Estimates, from a fitted model

For each compound: ML-estimated band-gap energy [electronvolts]; ML-estimated modulus of elasticity [gigapascals]; ML-estimated Debye temperature [kelvin]; ML-estimated shear modulus G [gigapascals]
Ag0.7Au2.3AsS4 1.40 31.7 153 12
Mg2Al2Se5 (magnesium aluminum selenide) 3.20 56 259 22
CsLuZnS3 (cesium lutetium zinc sulfide) 3.34 49.8 212 20
SrY2S4 (strontium yttrium sulfide) (Pnma, no. 62) 3.07 84 317 33
BiCo4F13K6S2 2.85 58 304 24
ZrSeO (P4/nmm) 2.08 143 374 56
Hg0.97Cd0.03Cl2 (mercury cadmium chloride) 4.33 17.2 116 6.5
CuAl0.28Ga0.72Te2 (copper aluminum gallium telluride) 1.45 64 227 25
Cs4MnAs2O8 3.74 39.7 219 16
Ta6VSb2.9As0.1O25 3.55 170 411 65
MgDy6V0.06Sn1.94Se14 1.45 67 224 26
Al0.84Ga0.16As (aluminum gallium arsenide) 2.23 106 376 43
Li0.82Zn0.18Ge1.9Ga0.1N3 3.62 213 621 90
Mn2Te0.97Se0.03S 2.20 48.1 210 18
Ta2V2CdO11 (tantalum vanadium cadmium oxide) 2.64 106 359 40
MoS1.92O0.08 1.90 96 313 40